Estimates for ideal, clean interfaces

With ML-r2SCAN+rVV10, we obtain for NiB(010) grown on La10Si8O3(10-10) a W_sep of 2.2 J/m2.

Calculations on RbBr(100) grown on CrI3(0001) with ML-r2SCAN+rVV10 yield a W_sep of 0.2 J/m2.

Calculations on Ba2MgWO6(100) grown on GaP(100) with ML-r2SCAN+rVV10 yield a W_sep of 1.5 J/m2.

Calculations on Fm-3m Cu(100) on Pnma BaCl2(100) with ML-r2SCAN+rVV10 (remark: this method failed a lab check: work of separation) yield a W_sep of 0.6 J/m2.

With ML-r2SCAN+rVV10, we obtain for P-3m1 Ba3MgNb2O9(10-12) on P4/nmm BaHfN2(001) a W_sep of 0.7 J/m2.

With ML-r2SCAN+rVV10, we obtain for Fm-3m Rh(110) on Pm-3m ZrRh3(110) a W_sep of 5.8 J/m2.

Calculations on LaCuOSe(100) grown on LiAlSi(100) with ML-r2SCAN+rVV10 yield a W_sep of 1.4 J/m2.

With ML-r2SCAN+rVV10, we obtain for Cu3Al(001) grown on Hf(10-11) a W_sep of 3.6 J/m2.

Calculations on TbZn(100) grown on KZnF3(100) with ML-r2SCAN+rVV10 (remark: this method failed a lab check: work of separation) yield a W_sep of 2.9 J/m2.

Calculations on TaNi2(110) grown on In(110) with ML-r2SCAN+rVV10 yield a W_sep of 2.6 J/m2.

With ML-r2SCAN+rVV10, we obtain for TiSe2(0001) grown on Ta2GaC(0001) a W_sep of 2.3 J/m2.

Calculations on FePd(101) grown on tetragonal GeO2(100) with ML-r2SCAN+rVV10 (remark: this method failed a lab check: work of separation) yield a W_sep of 1.1 J/m2.

With ML-r2SCAN+rVV10, we obtain for Be(0001) deposited on PtSi(210) (remark: this method has passed no lab check, and failed one on pairs that react) a W_sep of 2.2 J/m2.

With ML-r2SCAN+rVV10, we obtain for TiTe2(0001) grown on BaCu4S3(010) (remark: this method failed a lab check: work of separation) a W_sep of 0.5 J/m2.

Calculations on Rh(110) grown on ZrC(100) with ML-r2SCAN+rVV10 yield a W_sep of 3.3 J/m2.

Calculations on RuO2(101) grown on CaCd2P2(0001) with ML-r2SCAN+rVV10 (remark: this method failed a lab check: work of separation) yield a W_sep of 0.8 J/m2.

With ML-r2SCAN+rVV10, we obtain for Nb(110) grown on In4Sn3O12(001) (remark: this method failed a lab check: work of separation) a W_sep of 3.6 J/m2.

With ML-r2SCAN+rVV10, we obtain for Li(110) on NiGe(011) (MnP structure) (remark: this method has passed no lab check, and failed one on pairs that react) a W_sep of 2.3 J/m2.

Calculations on Nb4AlC3(0001) grown on BaNiO3(10-10) with ML-r2SCAN+rVV10 (remark: this method failed a lab check: work of separation) yield a W_sep of 3.5 J/m2.

Calculations on Li(110) grown on Pd3Sn(110) with ML-r2SCAN+rVV10 yield a W_sep of 2.7 J/m2.

With ML-r2SCAN+rVV10, we obtain for ZrB2(10-11) grown on BaAg2(011) a W_sep of 1.7 J/m2.

With ML-r2SCAN+rVV10, we obtain for Zr5Si3(10-10) grown on Zr3Te(110) a W_sep of 3.7 J/m2.

With ML-r2SCAN+rVV10, we obtain for YSi(010) grown on HoRh(100) a W_sep of 3.2 J/m2.

Calculations on I4/mmm NbPd3(001) on C2/m TiO(201) with ML-r2SCAN+rVV10 yield a W_sep of 3.2 J/m2.